Estimated by a model fitted to DFT

Calculations on a complex of an O self-interstitial and O-site N in alpha-quartz silica with ML-predicted HSE yield a complex binding energy (positive means attraction) for neutral defects of 2.02 eV.
Calculations on Al on W's site next to O on Se's site in 2H-WSe2 (space group P63/mmc) with ML-HSE yield a complex binding energy (positive means attraction) for (Al$_{\mathrm{W}}$–O$_{\mathrm{Se}}$)$^{2-}$ formed from Al$_{\mathrm{W}}^{2-}$ + O$_{\mathrm{Se}}^{0}$ of 0.4 eV.
Calculations on a complex of the Cu interstitial and a vacant O site in ferroelectric orthorhombic hafnium oxide with ML-predicted HSE (remark: shallow levels aren't counted) yield an E(1+/1-) - E$_{VBM}$ of 4.97 eV.
Calculations on a complex of Al-site Mn and Al-site Ge in alpha-alumina (space group R$\bar{3}$c) with ML-estimated HSE yield a complex binding energy (positive means attraction) for (Ge$_{\mathrm{Al}}$–Mn$_{\mathrm{Al}}$)$^{3+}$ formed from Ge$_{\mathrm{Al}}^{1+}$ + Mn$_{\mathrm{Al}}^{2+}$ of -0.84 eV.
Calculations on a complex of substitutional Ge and substitutional As in diamond cubic silicon with surrogate HSE yield a complex binding energy (positive means attraction) for neutral defects of -0.01 eV.
Calculations on a complex of B-site Si and B-site Nb in h-boron nitride with ML-predicted HSE (remark: shallow levels aren't counted) yield an E(1+/0) - E$_{VBM}$ of 3.21 eV.
With ML-estimated HSE, we obtain for a complex of the Fe interstitial and Ga-site Li in beta-gallium oxide (space group C2/m) a complex binding energy (positive means attraction) for (Li$_{\mathrm{Ga}}$–Fe$_{\mathrm{i}}$)$^{2+}$ formed from Li$_{\mathrm{Ga}}^{0}$ + Fe$_{\mathrm{i}}^{2+}$ of 1.61 eV.
With estimated HSE, we obtain for a complex of Sn-site Re and O-site Cl in alpha-tin monoxide a complex binding energy (positive means attraction) for (Cl$_{\mathrm{O}}$–Re$_{\mathrm{Sn}}$)$^{3+}$ formed from Cl$_{\mathrm{O}}^{1+}$ + Re$_{\mathrm{Sn}}^{2+}$ of -0.61 eV.
With ML-estimated HSE, we obtain for Ga on Hf's site next to Si on O's site in HfZrO4 (space group Pc) (an ordered alloy) a complex binding energy (positive means attraction) for (Ga$_{\mathrm{Hf}}$–Si$_{\mathrm{O}}$)$^{1-}$ formed from Ga$_{\mathrm{Hf}}^{1-}$ + Si$_{\mathrm{O}}^{0}$ of 1.42 eV.
With ML-estimated r²SCAN, we obtain for migration of the S interstitial in orthorhombic yttrium fluoride (q=-2) a migration barrier of 1.04 eV.
With estimated HSE, we obtain for F on C's site next to Mg on Si's site in 4H-SiC (space group P63mc) a complex binding energy (positive means attraction) for neutral defects of 5.74 eV.
With ML-predicted HSE, we obtain for W migration by the interstitial mechanism in CdTe (space group F-43m) (zinc-blende, charge +2) a migration barrier of 1.08 eV.